# Neural-network predictions for possibly hypothetical materials

Calculations on Ag4Br13Cl13 in P-6m2 with ML-r2SCAN+rVV10 yield a B_0 of 14 GPa. With ML-r2SCAN+rVV10, we obtain for monolayer WSi2N4 on VSe2 a work of adhesion W_adh for rigid separation of 0.3 J m⁻².